# Surrogate-model predictions (not calculations)

- Cd2In2Ge2TeO12 [C2221], In vacancy hopping, ion charge: 3, path: the easiest: ML-HSE06 on a learned potential's paths migration energy ΔE_m 2.11 eV
- ZnPtSc2O6 [Cmmm], Zn vacancy hopping, path: the easiest: ML-r2SCAN on a learned potential's paths migration energy ΔE_m 0.89 eV
- Co2Se3 [Pbcn], Co vacancy hopping, ion charge: 3, path: the easiest: ML-HSE06 on a learned potential's paths migration energy ΔE_m 1.90 eV
- FePtSb6 [C2/m], Sb migration by the vacancy mechanism, path: the easiest: ML-r2SCAN+rVV10 on a learned potential's paths migration energy ΔE_m 1.19 eV
- KNaLiAs [P-3m1], Na interstitial migration, ion charge: 2, path: the easiest: ML-r2SCAN on a learned potential's paths migration energy ΔE_m 0.31 eV
- SrNb2O6 [C2/m], Nb migration by the vacancy mechanism, charge: 3, path: the easiest: ML-HSE06 on a learned potential's paths migration energy ΔE_m 2.04 eV
- Cs9Os4O21 [P1], O vacancy hopping, ion charge: 2, path: the easiest: ML-HSE06 on a learned potential's paths migration energy ΔE_m 0.83 eV
- BaSrAl [I4mm], Al vacancy hopping, path: the easiest: ML-r2SCAN on a learned potential's paths migration energy ΔE_m 1.14 eV
- MgZr3Al10CuRu2 [P-6m2], Ru vacancy hopping, path: the easiest: ML-r2SCAN on a learned potential's paths migration energy ΔE_m 3.15 eV
- CaNi2Fe(VO4)3 [Imma], Ca migration by the vacancy mechanism, charge: 2, path: the easiest: ML-r2SCAN+U on a learned potential's paths migration energy ΔE_m 1.22 eV
- Sc3TeS2 [P-3m1], S interstitial migration, path: the easiest: ML-r2SCAN on a learned potential's paths migration energy ΔE_m 0.67 eV
- Mn2ZrSe6 [P-3m1], Se interstitial migration, path: the easiest: ML-r2SCAN on a learned potential's paths migration energy ΔE_m 0.47 eV
- Be4BO4N [Cmc21], N migration by the interstitial mechanism, charge: 1, path: the easiest: ML-r2SCAN on a learned potential's paths migration energy ΔE_m 1.06 eV
- Y4C5 [Pbam], Y vacancy hopping, path: the easiest: ML-r2SCAN on a learned potential's paths migration energy ΔE_m 1.79 eV
- BiAlGeO5 [C2/c], Bi migration by the vacancy mechanism, charge: 3, path: the easiest: ML-r2SCAN on a learned potential's paths migration energy ΔE_m 2.84 eV
- Ba5Sn2As6 [Pbam], Ba interstitial migration, ion charge: 2, path: the easiest: ML-r2SCAN+rVV10 on a learned potential's paths migration energy ΔE_m 0.77 eV
- Ba3GeO5 [I4/mcm], Ge vacancy hopping, ion charge: 3, path: the easiest: ML-HSE06 on a learned potential's paths migration energy ΔE_m 2.30 eV
- NaSbO3 [Cmcm], Sb vacancy hopping, ion charge: 2, path: the easiest: ML-HSE06 on a learned potential's paths migration energy ΔE_m 2.20 eV
- Gd2WO6 [P212121], Gd interstitial migration, ion charge: 3, path: the easiest: ML-HSE06 on a learned potential's paths migration energy ΔE_m 0.53 eV
- BaB2C16 [C2/m], Ba interstitial migration, path: the easiest: ML-r2SCAN on a learned potential's paths migration energy ΔE_m 1.60 eV
- ordered PbZr0.5Hf0.5O3 [I4mm], Pb interstitial migration, ion charge: 2, path: the easiest: ML-HSE06 on a learned potential's paths migration energy ΔE_m 0.13 eV
- Ba3Lu2Zn5O11 [F-43m], Ba vacancy hopping, ion charge: 2, path: the easiest: ML-r2SCAN on a learned potential's paths migration energy ΔE_m 1.69 eV
- MgHf4Ru5 [P4/mmm], Mg interstitial migration, path: the easiest: ML-r2SCAN on a learned potential's paths migration energy ΔE_m 0.58 eV
- BaSiO3 [C2/c], Ba vacancy hopping, ion charge: 2, path: the easiest: ML-r2SCAN on a learned potential's paths migration energy ΔE_m 1.30 eV